Surrogate-model predictions

* baddeleyite (zirconium oxide), yttrium–zirconium defect pair (Y_Zr–Zr_i): ML-estimated HSE06 (remark: shallow levels aren't counted) (0/-) level's depth below the conduction band minimum 0.48 eV
* zinc-blende silicon carbide, indium–selenium defect pair (In_C–Se_Si): surrogate HSE06 (remark: shallow levels aren't counted) (+/0) level's depth below the conduction band minimum 0.03 eV
* diamond-cubic Ge in Fd-3m, S on Ge's site next to interstitial O: surrogate HSE06 (remark: shallow levels aren't counted) (2+/+) level's depth below the conduction band minimum 0.47 eV
* wurtzite GaN in P63mc, interstitial F next to interstitial Fe: ML-predicted HSE06 (remark: shallow levels aren't counted) (2+/+) level's depth below the conduction band minimum 2.72 eV